Estimates, from a fitted model

For each compound: ML-estimated energy gap [electron volts]; ML-estimated Debye temperature θ_D [kelvin]; ML-estimated static permittivity
Yb₂Se₂O₇: 3.83, 347, 12
Ba4NdSbO8: 3.89, 332, 21
MnTl₂SnS₄: 1.78, 172, 22
RbAgS: 2.07, 178, 10
LiMoAgO4: 3.32, 258, 8
Cs2BaCr3S6: 1.53, 247, 12
Mg₄Ge₂H₂O₉: 5.75, 584, 7.3
BiZnAsO: 0.66, 189, 27